Surrogate-model predictions

According to ML-predicted r2SCAN+rVV10, I4/m Ti₅Te₄(110) grown on Fm3̄m Th(100) has a work of separation per unit area of 1.69 J/m2.
According to ML-predicted r2SCAN+rVV10, R3̄ Mo₃Te₄(011̄2) grown on R3̄m GaGeTe(0001) (remark: this method failed a lab check: work of separation) has a work of separation per unit area of 0.19 J/m2.
At the ML-predicted r2SCAN+rVV10 level, Cmcm ZrGe₂(010) grown on R3̄m Bi₂Te₂Se(0001) (remark: this method failed a lab check: work of separation) shows a work of separation per unit area of 1.05 J/m2.
At the ML-predicted r2SCAN+rVV10 level, Fd-3m LaRu2(111) on Pmmn Cu3Sn(100) shows a work of separation per unit area of 2.34 J/m2.
According to ML-predicted r2SCAN+rVV10, I4/m Ta₄N₅(001) grown on R3̄m CuGaO₂(011̄2) (remark: this method failed a lab check: work of separation) has a work of separation per unit area of 1.38 J/m2.
At the ML-predicted r2SCAN+rVV10 level, Fd3̄m MgCu₂(111) grown on Pa3̄ PdAs₂(111) shows a work of separation per unit area of 2.6 J/m2.
According to ML-predicted r2SCAN+rVV10, Fm-3m PmPo(100) on P63mc AlN(10-10) (remark: this method failed a lab check: work of separation) has a work of separation per unit area of 1.13 J/m2.
At the ML-predicted r2SCAN+rVV10 level, Pnnm OsP₂(101) grown on Fm3̄m CaSe(100) shows a work of separation per unit area of 0.78 J/m2.